Surrogate-model predictions

compound	theory	remark	work of separation [J/m²]
cubic CdSe (100) deposited on ZnCr2O4 (100)	ML-estimated r2SCAN+rVV10	-	1.9
CuTe (001) deposited on YCuS2 (100)	ML-estimated r2SCAN+rVV10	this method failed a lab check: work of separation	0.3
Fm-3m PaN(100) on Fdd2 Ag2O3(010)	ML-estimated r2SCAN+rVV10	this method failed a lab check: work of separation	10.8
P21/m ZrSe3(001) on P3221 SiO2(10-10)	ML-estimated r2SCAN+rVV10	-	0.4